These calculated values have been blurred a little, so none is exact.

In approximate HSE06 (VASP, unrelaxed, k points: 2), the shift of the electron barrier associated with B for Si in plane 1 (site 1, with 3 Co and 2 Si as neighbours) at a contact of amorphous Co0.50Si0.50 on Si, sample 1 is 0.0 eV.
Approximate HSE06+SOC puts the shift of the electron barrier for Sn for Si in plane 1 (site 4, with 4 Ti and 3 Si as neighbours) at a contact of amorphous Ti0.50Si0.50 on Si, sample 1 at about 0.05 eV.
Evaluating the shift of the electron barrier for As for Ge in plane 4 (site 3, with 1 Ge and 3 Si as neighbours) at a contact of amorphous Ti0.50(Si,Ge)0.50 on Si0.5Ge0.5, sample 6 with approximate r2SCAN (VASP, relaxed) gives about -0.56 eV.
The table lists the approximate r2SCAN (VASP, relaxed, k points: 4) shift of the electron barrier for interstitial P in the amorphous film of an a-Ti0.62(Si,Ge)0.38/Si0.5Ge0.5 contact (site 1, 4 Ti, 2 Ge and 1 Si neighbors, sample 4) as about -0.03 eV.
Next is substitutional Al on Si site 1 (1 Ti and 4 Si neighbors) in layer 2 of the a-Ti0.50Si0.50/Si interface (sample 7), where approximate HSE06+SOC puts the shift of the electron barrier at about 0.30 eV.
Note on substitutional P on Si site 1 (2 Pt and 2 Si neighbors) in layer 1 of the a-Pt0.50Si0.50/Si interface (sample 2): shift of the electron barrier with approximate r2SCAN (Ansatz, on VASP's structure) is -0.2 eV.
Q: What is the approximate r2SCAN (Ansatz, unrelaxed, k points: 4) shift of the electron barrier for B in a void on the film side of the a-Ti0.33(Si,Ge)0.67/Si0.5Ge0.5 interface (sample 4, site 2, neighbors: 1 Ti)? A: 0.17 eV.
Based on approximate HSE06+SOC, the shift of the electron barrier for the C-doped a-Ti0.62(Si,Ge)0.38/Si0.5Ge0.5 contact (sample 1, dopant on Ge site 2 in plane 2, with 2 Ge and 2 Si neighbors) is estimated at 0.0 eV.
With approximate HSE06+SOC, the shift of the electron barrier for substitutional Al on Ge site 4, coordinated by 1 Ti, 1 Ge and 3 Si, in atomic layer 3 of the Si0.5Ge0.5/amorphous Ti0.33(Si,Ge)0.67 interface (sample 4) is 0.47 eV.
With the approximate r2SCAN (VASP, relaxed, force limit: 0.01) functional, the shift of the electron barrier for P for Si in plane 2 (site 2, with 3 Ge and 1 Si as neighbours) at a contact of amorphous Ti0.50(Si,Ge)0.50 on Si0.5Ge0.5, sample 11 works out to about -0.81 eV.
Our approximate r2SCAN (VASP, relaxed, spin orbit: False) estimate of the shift of the electron barrier for the Sb-for-Si substitution in layer 3 of a-Ti0.50(Si,Ge)0.50/Si0.5Ge0.5 interface sample 2 (site 1, NN: 2 Ge + 2 Si) is -0.17 eV.
With the approximate r2SCAN (VASP, unrelaxed, k points: 4) functional, the shift of the electron barrier for Se for Si in plane 4 (site 2, with 2 Ge and 2 Si as neighbours) at a contact of amorphous Ti0.50(Si,Ge)0.50 on Si0.5Ge0.5, sample 13 works out to about -0.5 eV.
The approximate r2SCAN (VASP, relaxed) number for the shift of the electron barrier of Al for Si in the film (site 1, with 2 Ti and 4 Si as neighbours) at a contact of amorphous Ti0.50Si0.50 on Si, sample 6 is 0.04 eV.
